Surrogate-model predictions

The S_N-Y_Ga pair in wurtzite GaN was studied in ML-predicted HSE06, where its energy lowering upon pairing, S_N(+1) + Y_Ga(0) → S_N–Y_Ga(+1) equals -0.15 eV.

The Si-on-Zr substitution with an interstitial N atom as its nearest neighbour in m-ZrO2 was studied in ML-HSE06, where its binding energy (positive if they attract) (Si_Zr(+1) + N_i(+3) + h⁺ → Si_Zr–N_i(+5)) equals 2.29 eV.

Sr on In's site next to interstitial O in cubic In2O3 was studied in estimated HSE06, where its binding energy (positive if they attract) (Sr_In(-1) + O_i(0) → Sr_In–O_i(-1)) equals 0.43 eV.

The La-on-Zr substitution adjacent to a single Mn interstitial in ZrSiO4 (space group I41/amd) was studied in surrogate HSE06, where its binding energy of the -1 complex equals 0.3 eV.

Nb replacing a Cu atom next to an extra, interstitial Co atom in cuprite (Cu2O) was studied in estimated HSE06, where its reaction energy gain for Nb_Cu(+1) + Co_i(0) → Nb_Cu–Co_i(+1) equals 0.8 eV.

Sn on the O sublattice immediately neighbouring P substituting for O in α-SnO (space group P4/nmm) was studied in estimated HSE06, where its binding energy for P_O(-1) + Sn_O(+2) → P_O–Sn_O(+1) equals 1.39 eV.

Te on P's site next to interstitial Fe in zinc-blende GaP (space group F-43m) was studied in ML-HSE06, where its binding energy (positive if they attract) (Te_P(+1) + Fe_i(0) → Te_P–Fe_i(+1)) equals 0.06 eV.

The N_B-Zn_B complex in h-BN (space group P63/mmc) was studied in ML-HSE06, where its energy gain upon N_B(+1) + Zn_B(-1) → N_B–Zn_B(0) equals 1.92 eV.